# Estimates from a network trained on simulations for known or invented materials (not calculations)

When the (001) CaB3O3(OH)5·H2O surface (P-1) (from the bulk band edges) is calculated with ML-r2SCAN+rVV10, the ionization potential is 7.0 eV.

We ran ML-r2SCAN on the (010) γ-calcium orthogermanate surface (from the bulk band edges) and found that its ionization potential is 5.9 eV.

When the (0001) Ca2GaBRuO9 surface (P321) (from the bulk band edges) is calculated with ML-r2SCAN, the ionization potential is 6.8 eV.

When the (10-14) surface of NaTmS2 (R-3m) (from the bulk band edges) is calculated with ML-HSE06 (remark: 4f levels left out), the ionization potential is 5.8 eV.

We ran ML-r2SCAN on the (10-2) C14H12B2O4 surface (P21/c) (from the bulk band edges) and found that its ionization potential is 5.7 eV.

We ran ML-r2SCAN+rVV10 on the (103) surface of SrPt2S2 (I41/amd) (from the bulk band edges) and found that its ionization potential is 4.9 eV.

We ran ML-r2SCAN on the (10-2) Po3TiO8 surface (P-1) (from the bulk band edges) and found that its ionization potential is 5.9 eV.

We ran ML-r2SCAN on the (100) CuMgVN4 surface (Cmcm) (from the bulk band edges) and found that its ionization potential is 4.8 eV.

We ran ML-r2SCAN+rVV10 on the (221) surface of HgOsCl6 (C2/c) (from the bulk band edges) and found that its ionization potential is 6.6 eV.

We ran ML-r2SCAN on the (001) RbCrP2S7 surface (C2) (from the bulk band edges) and found that its ionization potential is 5.0 eV.

When the (100) Cu2GeO4 surface (Ama2) (from the bulk band edges) is calculated with ML-HSE06, the ionization potential is 7.6 eV.

When the (11-1) Zn2BeO3 surface (Cc) (from the bulk band edges) is calculated with ML-HSE06, the ionization potential is 7.1 eV.

We ran ML-HSE06 on the (011) CsTmZnSe3 surface (Cmcm) (from the bulk band edges) (remark: 4f levels left out) and found that its ionization potential is 5.5 eV.

We ran ML-HSE06 on the (210) surface of GdAlO3 (Pnma) (from the bulk band edges) and found that its ionization potential is 7.9 eV.

When the (11-1) surface of TiSi2O6 (C2/c) (from the bulk band edges) is calculated with ML-HSE06, the ionization potential is 9.6 eV.

We ran ML-r2SCAN on the (11-20) Na2InGaO4 surface (P-3m1) (from the bulk band edges) and found that its ionization potential is 5.3 eV.

When the (100) surface of Ba2HfReN5 (P21/m) (from the bulk band edges) is calculated with ML-HSE06, the ionization potential is 4.1 eV.

We ran ML-HSE06 on the (101) Ca3FeSnSe5 surface (P-1) (from the bulk band edges) and found that its ionization potential is 4.7 eV.

When the (11-1) Na4SnO3 surface (Cc) (from the bulk band edges) is calculated with ML-HSE06, the ionization potential is 3.5 eV.

We ran ML-r2SCAN+rVV10 on the (010) vanadium tetrasulfide surface (C2/c) (from the bulk band edges) and found that its ionization potential is 5.1 eV.

When the (001) La3InSe6 surface (P21212) (from the bulk band edges) is calculated with ML-HSE06, the ionization potential is 5.7 eV.

When the (010) (H3O)LiSO4 surface (Pna21) (from the bulk band edges) is calculated with ML-r2SCAN, the ionization potential is 8.1 eV.

When the (011) YbScO3 surface (P-1) (from the bulk band edges) is calculated with ML-HSE06, the ionization potential is 6.8 eV.

When the (12-1) Be2BN2Br surface (P21/m) (from the bulk band edges) is calculated with ML-HSE06, the ionization potential is 7.4 eV.

When the (11-2) Ag2CdSiO2Se2 surface (C2) (from the bulk band edges) is calculated with ML-HSE06, the ionization potential is 6.2 eV.

When the (001) Ni2Au2I5F5 surface (C2/c) (from the bulk band edges) is calculated with ML-HSE06, the ionization potential is 6.7 eV.

We ran ML-r2SCAN on the (211) cadmium metatantalate surface (P42/mnm) (from the bulk band edges) and found that its ionization potential is 7.5 eV.

We ran ML-r2SCAN on the (11-1) surface of Ba12Ca6Si2Po9O42 (C2/c) (from the bulk band edges) and found that its ionization potential is 4.2 eV.

When the (001) MnCrF4 surface (I4/mcm) (from the bulk band edges) is calculated with ML-HSE06, the ionization potential is 6.0 eV.

When the (001) surface of CuZn2AlSe4 (I-42m) (from the bulk band edges) is calculated with ML-r2SCAN+rVV10, the ionization potential is 5.1 eV.

When the (11-1) surface of CuAlO(OH)2 (P21) (from the bulk band edges) is calculated with ML-HSE06, the ionization potential is 5.6 eV.

When the (110) CaAl2Te4 surface (P4/nbm) (from the bulk band edges) is calculated with ML-HSE06, the ionization potential is 4.7 eV.